Ag1 Al2 Ba5 (space group I4/mcm, No. 140) by ML-r2SCAN -> calculated density 4.14 g/cm^3
CaSr3Te4 (space group P-43m) by ML-r²SCAN+rVV10 -> calculated density 3.90 g/cm^3